GeF₄ (space group No. 139)
functional: ML-r2SCAN+rVV10
Young modulus: 83 GPa